Approximate values from a learned model for materials that may not exist.

ML-r2SCAN+rVV10 with HSE06 band edges run on Fd-3m LiGa(110) on P63mc AlN(11-20), fit 4 (remark: this method failed a lab check) finished: electron Schottky barrier = 2.59 eV
ML-r2SCAN+rVV10 run on defect chalcopyrite zinc indium selenide (100)/fcc gold(111) junction, fit 2 (remark: this method failed a lab check) finished: work of separation (WoS) = 1.04 J m-2